These calculated values have been blurred a little, so none is exact

[approximate HSE06] monoclinic HfO2, Nb_Hf-S_O pair (remark: a level of Nb_Hf–S_O may be missing): stabilization energy of the pair in Nb_Hf(0) + S_O(0) → Nb_Hf–S_O(0) = 0.41 eV
[approximate HSE06] Si-I, Ge-on-Si substitution directly beside a vacant Si site: binding energy of the pair in charge state +1 = -0.04 eV
[approximate HSE06] 4H-SiC, titanium on the silicon site paired with an extra, interstitial oxygen atom: binding energy (positive if they attract) (Ti_Si(0) + O_i(-2) → Ti_Si–O_i(-2)) = 1.21 eV
[approximate r2SCAN] GeO2, interstitial C atoms with charge +4, α-quartz (remark: r2SCAN's barrier changed by +0.40 eV from the smaller supercell to the larger, so it may not be converged in the cell's size; In r2SCAN a form with the displaced host atom further from the guest, or the host further rearranged, lies up to 0.3 eV below the lowest compact form): migration barrier (in all three dimensions) = 1.87 eV
[approximate HSE06] alpha-quartz SiO2, F_O-P_Si complex: transition level for 0/-2 relative to the VBM = 6.98 eV
[approximate HSE06] c-BN, carbon in place of one boron atom next to carbon replacing a boron atom: E(+1/0) − E_VBM = 4.54 eV
[approximate HSE06] wurtzite ZnO, vacancy of Zn next to interstitial H: stabilization energy of the pair in v_Zn(-1) + H_i(+1) → v_Zn–H_i(0) = 2.46 eV
[approximate HSE06] zinc-blende SiGe, Sb at a site normally held by Si directly beside the B-on-Ge substitution, an ordered alloy: binding energy evaluated at the conduction band's bottom = 0.43 eV